Neural-network predictions (not calculations):

(111) CaInGaBi surface [Pmmm] / ML-r2SCAN meta-GGA / surface formation energy: 0.4 J m⁻²
amorphous Ti47Hf37Bi16 oxide / ML-r2SCAN with HSE06's shift (remark: a learned potential made the glass; this method failed a lab check) / predicted E_g (Tauc): 4.0 eV
ZnSe/InxAl1−xAs (x = 0.3125) heterostructure on GaAs(001) / ML-HSE06 + spin-orbit coupling (remark: this method failed a lab check) / VBM of ZnSe relative to In0.3125Al0.6875As: -0.7 eV
AlxGa1−xAs (x = 0.25)/InxAl1−xAs (x = 0.4375) heterostructure on In0.5Ga0.5As(001) / ML-HSE06 + spin-orbit coupling (remark: this method failed a lab check) / CBM of In0.4375Al0.5625As relative to Al0.25Ga0.75As: 0.2 eV
(100) CaAu4O7 surface [C2/c], from the bulk band edges / ML-r2SCAN meta-GGA / E_vac − E_VBM: 6.3 eV
Sc6CoC2S8 [P21/m] / ML-r2SCAN meta-GGA / plasma energy: 1.1 eV
Zr2Cd5Al5 [Amm2] / ML-r2SCAN meta-GGA / E_f: -0.2 eV per atom
(110) strontium metasilicate surface [P4mm], from the bulk band edges / ML-r2SCAN meta-GGA / E_vac − E_VBM: 6.2 eV
Nb3Ga on ZnSe(001) / ML-r2SCAN meta-GGA / specific interfacial energy: 0.5 J m⁻²
Mg3Ir2Pd3Pt [P-6m2] / ML-r2SCAN meta-GGA / E_f: -0.4 eV per atom
monolayer Sb2Te3/CuZn (110) interface / ML-r2SCAN+rVV10 / unrelaxed work of separation W_sep: 0.8 J m⁻²
Ca2Co2In [P1] / ML-DFT (PBEsol) / E_f: -0.1 eV per atom